Estimated by a model fitted to DFT

| Formula | Method | Remark | Work of separation [J m-2] |
|---|---|---|---|
| WC(101̄1)/Hf(101̄0) | estimated r2SCAN+rVV10 | - | 4.75 |
| NiSi(111)/Au(100) | estimated r2SCAN+rVV10 | - | 2.72 |
| Mn₂Au(110)/Al(100) | estimated r2SCAN+rVV10 | - | 2.69 |
| I4/mmm In(110) on Im-3m K(110) | estimated r2SCAN+rVV10 | - | 0.85 |
| LuPd(100)/ZnTe(100) | estimated r2SCAN+rVV10 | this method failed a lab check: work of separation | 1.83 |
| Ga(010) on TaN-ended TaN(10−11) (tungsten carbide structure) | estimated r2SCAN+rVV10 | this method has passed no lab check, and failed one on pairs that react | 2.36 |
| SnSe(010) [Cmcm]/ZnCr₂O₄(100) | estimated r2SCAN+rVV10 | - | 1.03 |
| Fd-3m MgCu2(100) on P-1 HfZrO4(101) [baddeleyite (-101)] | estimated r2SCAN+rVV10 | this method failed a lab check: work of separation | 1.47 |
| TaN(112̄0) [P6̄m2]/CoSn(202̄1) | estimated r2SCAN+rVV10 | - | 3.1 |
| Ag(111) on VSi-ended V₃Si(001) | estimated r2SCAN+rVV10 | this method has passed no lab check, and failed one on pairs that react | 2.61 |
| Cu₁₅Si₄(110)/ScAlN₂(110) [wurtzite (10-10)] | estimated r2SCAN+rVV10 | this method failed a lab check: work of separation | 2.39 |
| HfMo₂(111)/Al₄C₃(0001) | estimated r2SCAN+rVV10 | this method failed a lab check: work of separation | 2.41 |
| Sr₂NBr(101̄4)/RbLuS₂(101̄4) | estimated r2SCAN+rVV10 | - | 1.2 |
| CrSi₂(101̄0)/cubic CdSe(110) | estimated r2SCAN+rVV10 | - | 1.59 |
| Ge(111)/Li₃Sb(111) | estimated r2SCAN+rVV10 | - | 1.08 |
| LaCu₂(101̄1)/PbSe(100) | estimated r2SCAN+rVV10 | this method failed a lab check: work of separation | 1.42 |
| hexagonal NbN(101̄2)/MgSiAs₂(101) | estimated r2SCAN+rVV10 | this method failed a lab check: work of separation | 2.74 |
| PtCoO₂(011̄2)/Au₂O₃(100) | estimated r2SCAN+rVV10 | this method failed a lab check: work of separation | 1.85 |
| Nb₄O₅(100)/Al(100) | estimated r2SCAN+rVV10 | - | 2.69 |
| P6422 TaSi2(0001) on P212121 ZnO2H2(010) | estimated r2SCAN+rVV10 | this method failed a lab check: work of separation | 1.75 |
| MoSi₂(110)/hexagonal MoTe₂(0001) | estimated r2SCAN+rVV10 | this method failed a lab check: work of separation | 0.83 |
| Fe(110) on TaN-ended ε-TaN-structured TaN(0001) | estimated r2SCAN+rVV10 | this method has passed no lab check, and failed one on pairs that react | 3.14 |
| Cr(110) on Ca-ended CaSnO₃(010) | estimated r2SCAN+rVV10 | this method failed a lab check: a work of adhesion's change between two substrates | 1.46 |
| LuIr₂(100)/CoSi₂(110) | estimated r2SCAN+rVV10 | - | 3.91 |
| Cu(100)/ScN(100) | estimated r2SCAN+rVV10 | this method failed a lab check: work of separation | 1.59 |
| Sn(100) on InTaO₄(010) | estimated r2SCAN+rVV10 | this method failed a lab check: a work of adhesion's change between two substrates | 0.82 |
| Ca₃SnO(110)/cubic ZnS(110) | estimated r2SCAN+rVV10 | - | 0.88 |
| ThN(100)/AlInN₂(010) [wurtzite (10-10)] | estimated r2SCAN+rVV10 | this method failed a lab check: work of separation | 2.23 |
| I4/mmm WSi2(110) on Fm-3m PtIn2(111) | estimated r2SCAN+rVV10 | - | 2.01 |
| P63/mmc MnAs(10-10) on R-3m PtCoO2(0001) | estimated r2SCAN+rVV10 | - | 3.85 |
| Fe₃Al(111)/t-ZrO₂(101) | estimated r2SCAN+rVV10 | this method failed a lab check: work of separation | 1.58 |
| Fm-3m Ir(100) on Amm2 SrNb6O16(010) | estimated r2SCAN+rVV10 | this method failed a lab check: work of separation | 1.95 |